Ga2SeS2 in I4_1md by ML-r2SCAN+rVV10 and r2SCAN -> magnitude of dh 1.1 pC/N
MgCe5O7Br3 in Cmc2_1 by ML-DFT (r2SCAN) -> magnitude of dh 1.7 pC/N
BaSr(PrO3)F in P-6 by ML-DFT (r2SCAN) -> magnitude of dh 0.8 pC/N
TiSi2N4 in P6_3mc by ML-DFT (r2SCAN) -> magnitude of dh 0.9 pC/N
Th2ScCPO2 in R3m by ML-DFT (r2SCAN) -> magnitude of dh 2.7 pC/N
hafnium molybdate in Pmn2_1 by ML-DFT (r2SCAN) -> magnitude of dh 3.4 pC/N
MgCd2O3 in Cmc2_1 by ML-DFT (r2SCAN) -> magnitude of dh 4.3 pC/N
SrZn3Rh8Se16 in P1 by ML-r2SCAN+rVV10 and r2SCAN -> magnitude of dh 1.2 pC/N
MgZnTe2 in Cm by ML-r2SCAN+rVV10 and r2SCAN -> magnitude of dh 0.3 pC/N
Na3Cu3Ta2S8 in C2 by ML-r2SCAN+rVV10 and r2SCAN -> magnitude of dh 0.5 pC/N
Ag2ScBSe4 in I-4 by ML-r2SCAN+rVV10 and r2SCAN -> magnitude of dh 0.0 pC/N
Sb2Te2S in R3m by ML-r2SCAN+rVV10 and r2SCAN -> magnitude of dh 17.4 pC/N
AgTiNH2S2 in I-42d by ML-DFT (r2SCAN) -> magnitude of dh 0.9 pC/N
C3H3MnLiO6 in P2_13 by ML-r2SCAN+U+rVV10 and HSE06 -> magnitude of dh 0.4 pC/N
RaCaTi2O6 in Pc by ML-DFT (r2SCAN) -> magnitude of dh 31.6 pC/N
Sr2SnZrO6 in R3 by ML-DFT (r2SCAN) -> magnitude of dh 5.4 pC/N
Ag3NbTe4 in P-43m by ML-r2SCAN+rVV10 and r2SCAN -> magnitude of dh 0.0 pC/N
Sr4Ta6O19 in I23 by ML-DFT (r2SCAN) -> magnitude of dh 0.0 pC/N
MgBeTe2 in P3m1 by ML-r2SCAN+rVV10 and r2SCAN -> magnitude of dh 0.7 pC/N
TlPd(BF4)F2 in P1 by ML-DFT (r2SCAN) -> magnitude of dh 13.1 pC/N
GeAsPO4 in Ama2 by ML-DFT (r2SCAN) -> magnitude of dh 11.2 pC/N
MgRh2TiO6 in R3 by ML-DFT (r2SCAN) -> magnitude of dh 1.4 pC/N
CuAu2TaSe4 in Pc by ML-r2SCAN+rVV10 and r2SCAN -> magnitude of dh 1.8 pC/N
KTa3Nb2O13 in P1 by ML-DFT (r2SCAN) -> magnitude of dh 6.0 pC/N
Dy4Zn2Mo3SeO19 in P1 by ML-DFT (r2SCAN) -> magnitude of dh 4.0 pC/N
La3Mg3SbSi2O14 in P321 by ML-r2SCAN+U and HSE06 -> magnitude of dh 0.0 pC/N
Cu2BeSiTe2S2 in C2 by ML-DFT (r2SCAN) -> magnitude of dh 0.6 pC/N
Y2SeS2 in I4_1md by ML-r2SCAN+rVV10 and r2SCAN -> magnitude of dh 0.7 pC/N
InLaN2 in I-42d by ML-DFT (r2SCAN) -> magnitude of dh 0.8 pC/N
SrY3HfN5 in P1 by ML-DFT (r2SCAN) -> magnitude of dh 4.2 pC/N
InGaPtF6 in C2 by ML-r2SCAN+U and HSE06 -> magnitude of dh 5.5 pC/N